Estimates, from a fitted model

Regarding Li2Mg3Fe2P4, its ML-estimated Vickers hardness is 6.2 gigapascals.